Provenance: each value below was estimated by a machine-learned model emulating the named method, and none was calculated or measured. Some random noise has been added.

This section concerns the W-Cu pair (W_i–Cu_i) in Si (silicon), whose complex binding energy (neutral pair from neutral constituents, positive means attraction) in surrogate DFT-HSE06 is 1.2 eV.
Within surrogate DFT-HSE06, the complex binding energy (neutral defects, positive if bound) for a pair made of an interstitial chlorine atom and a hydrogen substitutional in Ge comes to about 1.78 eV.
What does surrogate DFT-HSE06 give for the sequential binding energy (energy with which the preformed neutral cluster holds one further neutral interstitial) of the defect in diamond-cubic Ge (Fd3̄m, cubic) made by adding an extra Hf atom between lattice sites to the vacancy-centred AlV cluster? about 2.8 eV.
The surrogate DFT-HSE06 prediction for the binding energy (positive if they attract) (between neutral defects) of an Ag–Hf defect pair (Ag_Si–Hfᵢ) in Si is 2.13 eV.
In this work, the incremental binding energy (separate cluster and interstitial minus the combined complex, all neutral) for the Co interstitial attached to a complex of one vacancy and four Ga on adjoining lattice sites in diamond cubic Si (Fd-3m) at the surrogate DFT-HSE06 level is about 2.0 eV.
The surrogate DFT-HSE06 number for the binding energy (positive if they attract) (between neutral defects) of a defect pair of interstitial vanadium and interstitial vanadium in zinc blende SiGe (compositionally ordered alloy) is about 1.4 eV.
For reference, the surrogate DFT-HSE06 binding energy (positive if they attract) (between neutral defects) for a complex of a Nb substitutional and an interstitial Mn atom in diamond-cubic germanium (Fd-3m, No. 227) is about 1.5 eV.
Entry for a single F interstitial trapped by a monovacancy with three B substituted in its first shell in diamond cubic Si (Fd-3m): surrogate DFT-HSE06 trapping energy (energy released when the neutral cluster binds one more neutral interstitial) = about 3.8 eV.
With the surrogate DFT-HSE06 functional, the neutral-interstitial binding energy for an extra Cu atom between lattice sites bound to the vacancy-centred Sn4V cluster in diamond-cubic Ge (Fd$\bar{3}$m) works out to 1.4 eV.
For a Ga–Ga defect pair (Ga_{Ge}–Ga_{Ge}) in germanium, the surrogate DFT-HSE06 binding energy of the complex for neutral pair from neutral constituents (isolated defects minus complex) is 0.6 eV.
For a complex of Li replacing Si and Ag replacing Si (Li(Si)–Ag(Si)) in zinc-blende SiGe (an ordered alloy), we find the surrogate DFT-HSE06 binding energy of the complex (neutral defects, positive means attraction) to be 0.52 eV.
Surrogate DFT-HSE06 predicts the capture energy (drop in energy on adding one neutral interstitial to the neutral cluster) for a single Hf interstitial attached to a dopant-vacancy complex of composition P4V in diamond cubic Si to be about 2.22 eV.
Our surrogate DFT-HSE06 estimate of the binding energy (positive if they attract) (between neutral defects) for As on Si's site next to interstitial Co in zinc-blende SiGe (F-43m, an ordered alloy) is 0.6 eV.
